Estimated by a model fitted to DFT

When a wurtzite CuI(10-10)/orthorhombic GeS(100) stack is calculated with estimated r²SCAN+rVV10, the work of separation W<sub>sep</sub> is 0.35 J m⁻².

When a cubic TaIr<sub>3</sub>(110)/cubic GaSb(110) stack is calculated with estimated r²SCAN+rVV10 (remark: this method failed a lab check: work of separation), the work of separation W<sub>sep</sub> is 3.13 J m⁻².

When an orthorhombic InGaN<sub>2</sub>(110) [wurtzite (10-10)]/trigonal Nd<sub>2</sub>O<sub>2</sub>S(0001) stack is calculated with estimated r²SCAN+rVV10, the work of separation W<sub>sep</sub> is 1.22 J m⁻².

When Fm-3m Rh2P(100) on Pnma Bi2S3(100) is calculated with estimated r²SCAN+rVV10 (remark: this method failed a lab check: work of separation), the work of separation W<sub>sep</sub> is 1.99 J m⁻².

We ran estimated r²SCAN+rVV10 on a tetragonal TiGa<sub>3</sub>(101)/trigonal PtSe<sub>2</sub>(0001) stack and found that its work of separation W<sub>sep</sub> is 1.14 J m⁻².

When R-3 Mo3Te4(10-11) on Pna21 ZnSiN2(010) is calculated with estimated r²SCAN+rVV10 (remark: this method failed a lab check: work of separation), the work of separation W<sub>sep</sub> is 0.96 J m⁻².

When a trigonal Sb<sub>2</sub>Te(0001)/D022 NbGa<sub>3</sub>(112) stack is calculated with estimated r²SCAN+rVV10, the work of separation W<sub>sep</sub> is 1.03 J m⁻².

We ran estimated r²SCAN+rVV10 on a trigonal BaZnO<sub>2</sub>(01-12)/orthorhombic SrN<sub>6</sub>(001) stack and found that its work of separation W<sub>sep</sub> is 0.71 J m⁻².

When a cubic SrHg(100)/tetragonal BaHfN<sub>2</sub>(001) stack is calculated with estimated r²SCAN+rVV10 (remark: this method failed a lab check: work of separation), the work of separation W<sub>sep</sub> is 0.98 J m⁻².

When an orthorhombic FeAl<sub>3</sub>Si<sub>2</sub>(110)/orthorhombic TaNi<sub>3</sub>(010) stack is calculated with estimated r²SCAN+rVV10, the work of separation W<sub>sep</sub> is 4.67 J m⁻².

When a hexagonal NbSe<sub>2</sub>(0001)/hexagonal BeO(0001)B stack is calculated with estimated r²SCAN+rVV10 (remark: this method failed a lab check: work of separation), the work of separation W<sub>sep</sub> is 0.5 J m⁻².

When a hexagonal NbSi<sub>2</sub>(0001)/hexagonal MoS<sub>2</sub>(0001) stack is calculated with estimated r²SCAN+rVV10 (remark: this method failed a lab check: work of separation), the work of separation W<sub>sep</sub> is 0.77 J m⁻².

When a cubic Pd<sub>3</sub>Sn(111)/hexagonal SrAg<sub>5</sub>(0001) stack is calculated with estimated r²SCAN+rVV10, the work of separation W<sub>sep</sub> is 2.42 J m⁻².

We ran estimated r²SCAN+rVV10 on Fd-3m La2Zr2O7(110) on Pm-3m Na3OCl(110) and found that its work of separation W<sub>sep</sub> is 0.89 J m⁻².

We ran estimated r²SCAN+rVV10 on the interface between TiAl(101) and MoO<sub>2</sub>(−101) (tugarinovite type) (remark: this method has passed no lab check, and failed one on pairs that react) and found that its work of separation W<sub>sep</sub> is 3.23 J m⁻².

We ran estimated r²SCAN+rVV10 on I4/mcm V5Si3(100) on Pnnm NiSb2(101) and found that its work of separation W<sub>sep</sub> is 3.06 J m⁻².

We ran estimated r²SCAN+rVV10 on a tetragonal Sn(101)/monoclinic Ag<sub>2</sub>SiS<sub>3</sub>(10-1) stack (remark: this method failed a lab check: work of separation) and found that its work of separation W<sub>sep</sub> is 0.57 J m⁻².

When a cubic TiC(100)/body-centered tetragonal In(110) stack is calculated with estimated r²SCAN+rVV10, the work of separation W<sub>sep</sub> is 1.23 J m⁻².

When I4/mmm NbGa3(001) on I4/mmm NbPd3(001) is calculated with estimated r²SCAN+rVV10, the work of separation W<sub>sep</sub> is 4.89 J m⁻².

We ran estimated r²SCAN+rVV10 on the interface between Ag(001) and Ti-terminated CaTiO<sub>3</sub>(010) (orthorhombic perovskite type) (remark: this method failed a lab check: a work of adhesion's change between two substrates) and found that its work of separation W<sub>sep</sub> is 0.86 J m⁻².

We ran estimated r²SCAN+rVV10 on the interface between Pd(111) and YVO<sub>4</sub>(110) (zircon type) (remark: this method failed a lab check: a work of adhesion's change between two substrates) and found that its work of separation W<sub>sep</sub> is 0.89 J m⁻².

When an orthorhombic Ru<sub>2</sub>Si(010)/D88 Ti<sub>5</sub>Si<sub>3</sub>(10-11) stack is calculated with estimated r²SCAN+rVV10, the work of separation W<sub>sep</sub> is 4.55 J m⁻².

We ran estimated r²SCAN+rVV10 on a β-Mo<sub>2</sub>N(101)/NaCl-type TbTe(100) stack and found that its work of separation W<sub>sep</sub> is 2.66 J m⁻².

We ran estimated r²SCAN+rVV10 on a trigonal TiTe<sub>2</sub>(0001)/chalcopyrite-type CuPN<sub>2</sub>(110) stack (remark: this method failed a lab check: work of separation) and found that its work of separation W<sub>sep</sub> is 0.49 J m⁻².